# Surrogate-model predictions for known or invented materials (not simulated directly)

Cd18Be17GaS36 (space group C2) by ML-r2SCANh → estimated electronic band gap 1.16 eV